Learned estimates of DFT results for known or invented materials

1. HgCd2Te2S (space group Cm, no. 8): ML-r²SCAN+rVV10 (remark: without LO-TO splitting) maximum zone-center phonon frequency (no LO-TO splitting) 269 cm⁻¹
2. BiCd2SbO6 (space group R3, no. 146): ML-r2SCAN (remark: without LO-TO splitting) maximum zone-center phonon frequency (no LO-TO splitting) 649 cm⁻¹
3. Rb3TlF4 (space group Pm-3m): ML-r2SCAN (remark: without LO-TO splitting) maximum zone-center phonon frequency (no LO-TO splitting) 215 cm⁻¹
4. Ta6Co16Au7 (space group Fm-3m, no. 225): ML-r2SCAN (remark: without LO-TO splitting) maximum zone-center phonon frequency (no LO-TO splitting) 299 cm⁻¹